Rough figures, taken from calculations and perturbed at random

Q: What does approximate r2SCAN give for the 0 state of Ar in interstitial configuration in SiC (3C)?
A: The migration barrier (in all three dimensions) is 2.55 eV.